Estimated by a model fitted to DFT

surrogate r2SCAN+rVV10 predicts that an Ag(100) [Fm-3m]/RbErS2(0001) [R-3m] junction (remark: this method failed a lab check: work of separation) has an ideal work of separation of 0.29 J/m^2.

surrogate r2SCAN+rVV10 predicts that a SnF3(100) [Fm-3m]/TiPtGe(100) [F-43m] junction has an ideal work of separation of 1.13 J/m^2.

surrogate r2SCAN+rVV10 gives a V3Si(100) [Pm-3n]/NiSi(001) [Pnma] junction an ideal work of separation of 3.61 J/m^2.

surrogate r2SCAN+rVV10 predicts that the LiCl(110)/Mo(110) interface (remark: this method failed a lab check: a work of adhesion's change between two substrates) has an ideal work of separation of 0.78 J/m^2.

surrogate r2SCAN+rVV10 predicts that the CaTiO3(001)/V(110) interface (remark: this method failed a lab check: a work of adhesion's change between two substrates) has an ideal work of separation of 2.52 J/m^2.

surrogate r2SCAN+rVV10 predicts that a CdAs2O6(10-11) [P-31m]/CdTe(110) [F-43m] junction has an ideal work of separation of 0.45 J/m^2.

surrogate r2SCAN+rVV10 gives a Zr(0001) [P63/mmc]/PtSn(10-11) [P63/mmc] junction an ideal work of separation of 3.75 J/m^2.

surrogate r2SCAN+rVV10 gives P-3m1 Ag2F(10-10) on P42/mnm TiO2(101) (remark: this method failed a lab check: work of separation) an ideal work of separation of 1.23 J/m^2.

surrogate r2SCAN+rVV10 predicts that a PtIn2(111) [Fm-3m]/Co2MnGa(100) [Fm-3m] junction has an ideal work of separation of 2.62 J/m^2.

surrogate r2SCAN+rVV10 predicts that a Sn(101) [I41/amd]/YbIn(100) [Pm-3m] junction has an ideal work of separation of 1.85 J/m^2.

surrogate r2SCAN+rVV10 predicts that a RuO2(100) [P42/mnm]/TaAs(001) [I41md] junction has an ideal work of separation of 4.67 J/m^2.

surrogate r2SCAN+rVV10 predicts that a Pd4S(100) [P-421c]/SiC(111)B [F-43m] junction (remark: this method failed a lab check: work of separation) has an ideal work of separation of 3.7 J/m^2.

surrogate r2SCAN+rVV10 gives a LaOBr(001) [P4/nmm]/GeTe(11-20) [R3m] junction an ideal work of separation of 0.29 J/m^2.

surrogate r2SCAN+rVV10 gives a HoRh(110) [Pm-3m]/ZnO2H2(001) [P212121] junction (remark: this method failed a lab check: work of separation) an ideal work of separation of 2.04 J/m^2.

surrogate r2SCAN+rVV10 predicts that P-3m1 MgBr2(0001) on Fd-3m Si(110) has an ideal work of separation of 0.2 J/m^2.

surrogate r2SCAN+rVV10 predicts that an YSi2(10-10) [P6/mmm]/TlInS2(0001) [P63/mmc] junction (remark: this method failed a lab check: work of separation) has an ideal work of separation of 0.36 J/m^2.

surrogate r2SCAN+rVV10 gives Im-3m Fe(110) on I4122 CdAs2(110) (remark: this method failed a lab check: work of separation) an ideal work of separation of 2.05 J/m^2.

surrogate r2SCAN+rVV10 predicts that a Ru(0001) [P63/mmc]/Rb2O(111) [Fm-3m] junction (remark: this method failed a lab check: work of separation) has an ideal work of separation of 0.71 J/m^2.

surrogate r2SCAN+rVV10 gives a Pt2B(0001) [P63/mmc]/Cs(110) [Im-3m] junction an ideal work of separation of 1.44 J/m^2.

surrogate r2SCAN+rVV10 gives a Ti5Si3(10-10) [P63/mcm]/InF3(10-14) [R-3c] junction (remark: this method failed a lab check: work of separation) an ideal work of separation of 3.39 J/m^2.

surrogate r2SCAN+rVV10 gives R-3m Cs2O(10-14) on F-43m BeTe(110) an ideal work of separation of 0.39 J/m^2.

surrogate r2SCAN+rVV10 gives a Rh(100) [Fm-3m]/Si(111) [Fd-3m] junction (remark: this method failed a lab check: work of separation) an ideal work of separation of 4.78 J/m^2.

surrogate r2SCAN+rVV10 gives a BeTe(100) [F-43m]/SrO(100) [Fm-3m] junction an ideal work of separation of 1.17 J/m^2.

surrogate r2SCAN+rVV10 gives a RbH(100) [Fm-3m]/ZnIn2Se4(100) [I-4] junction an ideal work of separation of 0.23 J/m^2.

surrogate r2SCAN+rVV10 gives a Ho(0001) [P63/mmc]/PaAs2(001) [P4/nmm] junction an ideal work of separation of 2.55 J/m^2.

surrogate r2SCAN+rVV10 predicts that a Sn(110) [I41/amd]/AuSn4(001) [Ccce] junction has an ideal work of separation of 0.98 J/m^2.

surrogate r2SCAN+rVV10 gives Fm-3m NbC(100) on Immm CsS(011) (remark: this method failed a lab check: work of separation) an ideal work of separation of 0.38 J/m^2.

surrogate r2SCAN+rVV10 gives the WB(110)/CuAu(101) interface (remark: this method has passed no lab check, and failed one on pairs that react) an ideal work of separation of 2.7 J/m^2.

surrogate r2SCAN+rVV10 predicts that a LaCu2(10-11) [P6/mmm]/HfSiO4(101) [I41/amd] junction (remark: this method failed a lab check: work of separation) has an ideal work of separation of 2 J/m^2.

surrogate r2SCAN+rVV10 gives Cmcm ScGe(010) on P63/mmc Ti2AlN(10-10) an ideal work of separation of 1.34 J/m^2.

surrogate r2SCAN+rVV10 predicts that a Ta3Al2C(110) [P4132]/SrGd2O4(001) [Pnma] junction (remark: this method failed a lab check: work of separation) has an ideal work of separation of 2.02 J/m^2.

surrogate r2SCAN+rVV10 predicts that a PtCoO2(0001) [R-3m]/TaO2(100) [P42/mnm] junction has an ideal work of separation of 3.9 J/m^2.